Learned estimates of DFT results for real and hypothetical materials (not first-principles results):

Calculations on Ga5Ni3 (space group P-1, #2) with ML-DFT (r2SCAN) yield an ω_p of 4.5 eV. With ML-DFT (r2SCAN), we obtain for YS on top of β-Ga2O3(010) an interface energy per unit area of -1.6 J m-2. Calculations on the KTaO3/Y0.5La0.5GaO3 heterojunction, coherently strained to (001)-oriented SrTiO3 with an ML model of a dielectric-dependent hybrid with spin–orbit coupling (remark: this method failed a lab check) yield a VBO (KTaO3 relative to La0.5Y0.5GaO3) of 0.0 eV. With ML-DD-RSH-CAM, we obtain for a Si-on-Mg substitution in RuMgAg2Se4 (space group Pmn21, #31) (remark: further charges may be stable) a (1+/0) charge transition level above the VBM of 0.9 eV. Calculations on an AlBe gate on HfO2 with ML-DFT (r2SCAN) (remark: a learned potential made the glass; this method failed a lab check) yield an effective work function of the metal on the dielectric of 3.5 eV. Calculations on the (113) HfAl2CaO6 surface (space group P4/mmm, #123) (from the bulk band edges) with ML-DFT (r2SCAN) yield an IP of 6.6 eV. With ML-HSE06 with spin–orbit coupling, we obtain for the GaSb/Al0.75In0.25As heterojunction, coherently strained to (001)-oriented GaSb (remark: this method failed a lab check) a VBO (GaSb relative to In0.25Al0.75As) of 0.7 eV. Calculations on amorphous In31Se38Te31 with ML-r2SCAN with HSE06's shift (remark: a learned potential made the glass; this method failed a lab check) yield a predicted Tauc gap energy E_T of 1.0 eV. With ML-r2SCAN+rVV10 with HSE06 band edges, we obtain for a film of NbFeSb(110) [F-43m] on Sb2Se3(101) [Pnma] a VBO (NbFeSb relative to Sb2Se3) of 0.3 eV. Calculations on amorphous Hf0.48Zn0.42Sn0.1O1.58 with ML-r2SCAN+rVV10 (remark: a learned potential made the glass) yield a volumetric mass density of 7.9 g/cm³. Calculations on amorphous W0.45Zr0.38Hf0.11La0.06O2.42 with ML-r2SCAN+rVV10 (remark: a learned potential made the glass) yield an energy of formation of -2.9 eV/atom. Calculations on the BaTiO3/CaGe0.5Zr0.5O3 heterojunction, coherently strained to (001)-oriented NdScO3 with an ML model of a dielectric-dependent hybrid with spin–orbit coupling (remark: this method failed a lab check) yield a CBO (CaZr0.5Ge0.5O3 relative to BaTiO3) of 2.4 eV.